Properties predicted by machine learning for known or invented materials (not simulated directly):

When Al7V6Ge9Te17 (P-62m) is calculated with ML-r²SCAN, the plasma frequency is 0.79 eV.
When C6H18AmN2O7 (C2/c) is calculated with ML-r2SCAN+rVV10, the predicted band gap is 0.88 eV.
When the (100) surface plane of CaPt (Pnma) is calculated with ML-r²SCAN, the work function is 2.46 eV.
We ran ML-GGA-PBEsol on SrGd3Th4AlN10 (P1) and found that its static dielectric constant is 46.8.
We ran ML-r²SCAN on Cs3Ge8Si15 (Pm-3n) and found that its resistivity at 300 K is 77 μΩ cm.
When Li3CrO4F (P4/nmm) is calculated with ML-HSE, the predicted band gap is 4.03 eV.
We ran ML-r²SCAN on Ca6Hf3Mg6Si3Sn4F6 (P1) and found that its mean linear thermal expansion at 300 K is 13.7 ppm/K.
We ran ML-r2SCAN+rVV10 on a learned potential's paths on interstitial selenium (Se_{i}) diffusion in Nb2Se3 (Pmm2) (path: the easiest) and found that its migration barrier is 0.42 eV.
We ran ML-r²SCAN on Rb2MgCd2O4 (C2/m) and found that its hole mass is 2.84 m_e.
We ran ML-r2SCAN+rVV10 on non-crystalline Zr–Ta–Al–Si–O (18.65 at.% Zr, 9.97 at.% Ta, 2.89 at.% Al, 0.64 at.% Si and 67.85 at.% O) (remark: a learned potential made the glass) and found that its density is 6.17 g/cm³.
We ran ML-r²SCAN on the (0001) surface plane of Ca8Ti9ZnB36 (R-3m) and found that its surface energy is 1.53 J/m².
When ordered Na0.5Li0.5F (R-3m) is calculated with ML-r²SCAN (remark: without LO-TO splitting), the highest zone-center phonon frequency is 429 cm⁻¹.